ML-DFT-HSE06 predicts that the (100) surface of Ca2ZnSbN (P21/m) (from the bulk band edges) has an ionization energy of 2.43 eV. ML-DFT-HSE06 predicts that a GaMnO$_3$(001) slab (P$\bar{1}$) (from the bulk band edges) has an ionization energy of 6.78 eV.